Q: What does ML-DFT (r2SCAN) give for Hf2Gd3Pd (R-3m)?
A: The rms electron group velocity at EF is 2.8 ×10⁵ m/s.

Task: estimate the ML-DFT (r2SCAN) result for Ca3Pt8Ga (R3m).
Answer: rms electron group velocity at EF 4.7 ×10⁵ m/s

Task: estimate the ML-DFT (r2SCAN) result for PdCrAl (P-62m).
Answer: rms electron group velocity at EF 3.9 ×10⁵ m/s

Task: estimate the ML-DFT (r2SCAN) result for La5PdIr4 (P4/mmm).
Answer: rms electron group velocity at EF 6.0 ×10⁵ m/s

Q: What does ML-DFT (r2SCAN) give for ScZn3Pd8Rh20 (P4/mcc)?
A: The rms electron group velocity at EF is 2.9 ×10⁵ m/s.

Q: What does ML-DFT (r2SCAN) give for Ti2IrRh (Fm-3m)?
A: The rms electron group velocity at EF is 3.7 ×10⁵ m/s.

Q: What does ML-DFT (r2SCAN) give for Ag3Rh5 (Pmm2)?
A: The rms electron group velocity at EF is 3.6 ×10⁵ m/s.

Task: estimate the ML-DFT (r2SCAN) result for InAgPdO3 (Cmmm).
Answer: rms electron group velocity at EF 1.9 ×10⁵ m/s

Task: estimate the ML-DFT (r2SCAN) result for Nb5Mo4Zn (P4/mmm).
Answer: rms electron group velocity at EF 5.1 ×10⁵ m/s

Task: estimate the ML-r²SCAN+rVV10 result for NiSiTe (P213).
Answer: rms electron group velocity at EF 2.9 ×10⁵ m/s

Q: What does ML-DFT (r2SCAN) give for HfFeCoGa (F-43m)?
A: The rms electron group velocity at EF is 2.2 ×10⁵ m/s.

Q: What does ML-DFT (r2SCAN) give for Zr2CoPdCu2Ga2 (P-4m2)?
A: The rms electron group velocity at EF is 3.4 ×10⁵ m/s.

Q: What does ML-DFT (r2SCAN) give for ScTeS2 (R-3m)?
A: The rms electron group velocity at EF is 7.6 ×10⁵ m/s.

Q: What does ML-DFT (r2SCAN) give for MgRh2Pt5 (I4/mmm)?
A: The rms electron group velocity at EF is 3.7 ×10⁵ m/s.

Q: What does ML-DFT (r2SCAN) give for CoPt2Al2 (I4/mmm)?
A: The rms electron group velocity at EF is 7.7 ×10⁵ m/s.

Q: What does ML-DFT (r2SCAN) give for BaMg4Ag4 (I4/m)?
A: The rms electron group velocity at EF is 7.0 ×10⁵ m/s.

Task: estimate the ML-r²SCAN+rVV10 result for Ba5RhI5 (C2/m).
Answer: rms electron group velocity at EF 1.8 ×10⁵ m/s

Q: What does ML-DFT (r2SCAN) give for ordered Ta2.5Nb0.5Mo2 (P4/mmm)?
A: The rms electron group velocity at EF is 6.1 ×10⁵ m/s.

Q: What does ML-DFT (r2SCAN) give for MgTi2NiPt2Al2 (P-4m2)?
A: The rms electron group velocity at EF is 2.2 ×10⁵ m/s.

Task: estimate the ML-DFT (r2SCAN) result for TiAlIr2 (P4/mmm).
Answer: rms electron group velocity at EF 6.3 ×10⁵ m/s

Q: What does ML-DFT (r2SCAN) give for Y2Ni3Ge5 (Ibam)?
A: The rms electron group velocity at EF is 4.8 ×10⁵ m/s.

Task: estimate the ML-DFT (r2SCAN) result for Eu2MgIrO6 (P21/c).
Answer: rms electron group velocity at EF 0.62 ×10⁵ m/s

Task: estimate the ML-DFT (r2SCAN) result for Ni9RuGa2 (P4/mmm).
Answer: rms electron group velocity at EF 3.3 ×10⁵ m/s

Task: estimate the ML-DFT (r2SCAN) result for La2Au4ZnSn3 (P-4m2).
Answer: rms electron group velocity at EF 7.0 ×10⁵ m/s

Task: estimate the ML-DFT (r2SCAN) result for InYAu (Cm).
Answer: rms electron group velocity at EF 5.3 ×10⁵ m/s

Task: estimate the ML-DFT (r2SCAN) result for La2In5Ga16Ni (Cccm).
Answer: rms electron group velocity at EF 6.7 ×10⁵ m/s

Q: What does ML-DFT (r2SCAN) give for Ba3Ag2Al3 (Pm-3m)?
A: The rms electron group velocity at EF is 3.8 ×10⁵ m/s.

Task: estimate the ML-DFT (r2SCAN) result for LaRuGeF (P4/nmm).
Answer: rms electron group velocity at EF 3.4 ×10⁵ m/s

Q: What does ML-DFT (r2SCAN) give for Ba3ScAl4 (Pmmn)?
A: The rms electron group velocity at EF is 2.8 ×10⁵ m/s.

Q: What does ML-DFT (r2SCAN) give for NbVGaB3 (Ima2)?
A: The rms electron group velocity at EF is 4.0 ×10⁵ m/s.

Task: estimate the ML-DFT (r2SCAN) result for Mn3Zn2Ga (P-3m1).
Answer: rms electron group velocity at EF 4.8 ×10⁵ m/s

Task: estimate the ML-DFT (r2SCAN) result for HfZr2Co4Si4 (P212121).
Answer: rms electron group velocity at EF 1.6 ×10⁵ m/s